Surrogate-model predictions

crystal  space group  system  theory  remark  result
elemental silicon  -  Au–Mn defect pair (Au_Si–Mn_Si)  estimated HSE06 hybrid DFT  shallow levels aren't counted  transition level above valence band (0/-1) 0.74 eV
alpha-aluminum(III) oxide  R-3c  Fe–Ni defect pair (Fe_Al–Ni_i)  ML-estimated HSE06 hybrid DFT  shallow levels aren't counted  transition level above valence band (-1/-2) 7.29 eV
ordered Hf0.5Zr0.5O2  Pc  Cd–Si defect pair (Cd_Zr–Si_O), long-range-ordered alloy  surrogate HSE06 hybrid DFT  shallow levels aren't counted  transition level above valence band (-2/-4) 3.87 eV
cubic calcium difluoride  -  N–Ni defect pair (N_F–Ni_i)  ML-HSE06 hybrid DFT  -  binding energy (positive if they attract) (N_F(+1) + Ni_i(+2) → N_F–Ni_i(+3)) -0.11 eV
MoS2  P63/mmc  In migration by the interstitial mechanism, bulk 2H, charge +3  ML-r2SCAN meta-GGA  -  migration barrier 1.31 eV
gallium mononitride  -  Re–vacancy defect pair (Re_Ga–V_Ga)  surrogate HSE06 hybrid DFT  -  binding energy (positive if they attract) (Re_Ga(+1) + v_Ga(-2) → Re_Ga–v_Ga(-1)) 2.7 eV
gallium monoarsenide  -  Li–S defect pair (Li_Ga–S_As)  ML-predicted HSE06 hybrid DFT  -  binding energy (positive if they attract) (Li_Ga(-2) + S_As(+1) → Li_Ga–S_As(-1)) 1.18 eV
zinc-blende Si0.5Ge0.5  -  H–vacancy defect pair (H_Si–V_Si), long-range-ordered alloy  ML-HSE06 hybrid DFT  shallow levels aren't counted  transition level above valence band (-1/-2) 0.54 eV
beta-trisilicon tetranitride  -  Al–Ca defect pair (Al_Si–Ca_Si)  surrogate HSE06 hybrid DFT  -  binding energy (positive if they attract) (between neutral defects) 0.85 eV
lanthanum sesquioxide  P-3m1  Sn diffusing interstitially, hexagonal, +2 charge state  estimated HSE06 hybrid DFT  -  migration barrier 1.18 eV
4H-carborundum  -  B–Cd defect pair (B_Si–Cd_Si)  surrogate HSE06 hybrid DFT  -  binding energy (positive if they attract) (B_Si(-1) + Cd_Si(-2) → B_Si–Cd_Si(-3)) -0.72 eV
baddeleyite-type hafnium(IV) oxide  -  Be–Co defect pair (Be_Hf–Co_i)  ML-predicted HSE06 hybrid DFT  shallow levels aren't counted  transition level above valence band (+3/+1) 0.8 eV
indium monophosphide  -  B–O defect pair (B_In–O_i)  ML-HSE06 hybrid DFT  -  binding energy (positive if they attract) (B_In(0) + O_i(0) → B_In–O_i(0)) 0.45 eV
red copper oxide  Pn-3m  Si diffusing interstitially, cuprite, +4 charge state  ML-estimated r2SCAN meta-GGA  -  migration barrier 1.04 eV
magnesium monoxide  -  P–Ti defect pair (P_Mg–Ti_Mg)  estimated HSE06 hybrid DFT  shallow levels aren't counted  transition level above valence band (+5/+4) 2.1 eV
h-boron nitride  P63/mmc  In–Ti defect pair (In_B–Ti_B)  surrogate HSE06 hybrid DFT  -  binding energy (positive if they attract) (In_B(0) + Ti_B(+1) → In_B–Ti_B(+1)) 0.42 eV